Surrogate-model predictions

Pmmn RuB₂ (100)/R-3c GaF₃ (0001)
functional: ML-predicted r²SCAN+rVV10
remark: this method failed a lab check: work of separation
work of separation: 1.79 J/m²

P-31m Ta₂N (10-10)/I4/mcm TiSb₂ (112)
functional: ML-predicted r²SCAN+rVV10
work of separation: 3.31 J/m²

P6/mmm YSi₂ (11-20)/Fm-3m Pt (111)
functional: ML-predicted r²SCAN+rVV10
work of separation: 3.93 J/m²

Fm-3m ThN(100) on Im-3m Na(111)
functional: ML-predicted r²SCAN+rVV10
work of separation: 0.55 J/m²

Pnma ZrGe (001)/P6₃/mmc Tm (0001)
functional: ML-predicted r²SCAN+rVV10
work of separation: 2.75 J/m²

Sr-ended SrVO₃ (001) (cubic perovskite type) with a Ce (001) overlayer
functional: ML-predicted r²SCAN+rVV10
remark: this method has passed no lab check, and failed one on pairs that react
work of separation: 1.68 J/m²

I4₁md TaAs (001)/Cmcm Pd₃S (111)
functional: ML-predicted r²SCAN+rVV10
work of separation: 4.09 J/m²

NiSi (210) (MnP type) with a V (110) overlayer
functional: ML-predicted r²SCAN+rVV10
remark: this method has passed no lab check, and failed one on pairs that react
work of separation: 4.43 J/m²

I4/mmm Pt₂Si (112)/P-3m1 CaMg₂As₂ (10-11)
functional: ML-predicted r²SCAN+rVV10
remark: this method failed a lab check: work of separation
work of separation: 1.38 J/m²

Fm-3m HfN(100) on I-42m NiSi3P4(100)
functional: ML-predicted r²SCAN+rVV10
remark: this method failed a lab check: work of separation
work of separation: 1.67 J/m²

P6₃/mmc Mo₂GaC (0001)/P-4m2 InGaP₂ (112) [zincblende (110)]
functional: ML-predicted r²SCAN+rVV10
remark: this method failed a lab check: work of separation
work of separation: 3.38 J/m²

I4/mmm MoSi₂ (001)/P6₃/mmc Tl (0001)
functional: ML-predicted r²SCAN+rVV10
work of separation: 1.36 J/m²